A fitted model's guesses for real and hypothetical materials (not simulated directly):

Ti2AlN/diamond (111) by ML-r²SCAN with HSE06 band edges (remark: this method failed a lab check) → Schottky barrier to the conduction band 4.24 eV
VB2 on ZnO(10-10) by ML-r²SCAN with HSE06 band edges (remark: this method failed a lab check) → Schottky barrier to the conduction band -0.08 eV
Ti2AlC on c-BN(110) by ML-r²SCAN with HSE06 band edges (remark: this method failed a lab check) → Schottky barrier to the conduction band 3.23 eV
PtSi/4H-SiC (0001) by ML-r²SCAN with HSE06 band edges (remark: this method failed a lab check) → Schottky barrier to the conduction band 1.83 eV
Rh3Se8/CdZnTe2 (110) by ML-r²SCAN with HSE06 band edges (remark: this method failed a lab check) → Schottky barrier to the conduction band 0.88 eV
Yb3Ge5/β-Ga2O3 (010) by ML-r²SCAN with HSE06 band edges (remark: this method failed a lab check) → Schottky barrier to the conduction band 0.23 eV
TaB/CdSe (0001) by ML-r²SCAN with HSE06 band edges (remark: this method failed a lab check) → Schottky barrier to the conduction band -0.43 eV
Ta5B6 on ZnO(10-10) by ML-r²SCAN with HSE06 band edges (remark: this method failed a lab check) → Schottky barrier to the conduction band -0.01 eV
Zr6FeAl2/CdTe (001) by ML-r²SCAN with HSE06 band edges (remark: this method failed a lab check) → Schottky barrier to the conduction band 0.30 eV
MgRh/β-Ga2O3 (010) by ML-r²SCAN with HSE06 band edges (remark: this method failed a lab check) → Schottky barrier to the conduction band 0.41 eV
YGa2/GaP (001) by ML-r²SCAN with HSE06 band edges (remark: this method failed a lab check) → Schottky barrier to the conduction band 0.96 eV
Hf2Ga/AlN (10-10) by ML-r²SCAN with HSE06 band edges (remark: this method failed a lab check) → Schottky barrier to the conduction band 2.40 eV